crystal  space group  functional  mean imaginary part of the interband dielectric function from 800 to 2500 nm
BW5  P4/mmm, No. 123  ML-DFT (r2SCAN)  38.3
AgAl2Cu5  Pbam, No. 55  ML-DFT (r2SCAN)  10.2
Rh6Ru4Si20Sr5  I4/mmm, No. 139  ML-DFT (r2SCAN)  29.0
Au2SrY2  P4/mbm, No. 127  ML-DFT (r2SCAN)  38.2
O2PaZr5  C2/c, No. 15  ML-DFT (r2SCAN)  39.4
Au2HfZn  Fm-3m, No. 225  ML-DFT (r2SCAN)  28.0
AuH2I8Pd  C2/m, No. 12  ML-r2SCAN+rVV10  8.0
Al12Cu12Mg7MnTi4  I4/m, No. 87  ML-DFT (r2SCAN)  51.3